Estimated by a model fitted to DFT

- ferroelectric orthorhombic hafnium oxide, Al-for-Hf substitution complexed with a Sn-for-Hf substitution (AlHf–SnHf): estimated HSE binding energy (positive if they attract) (Al_Hf(-1) + Sn_Hf(0) → Al_Hf–Sn_Hf(-1)) 0.18 eV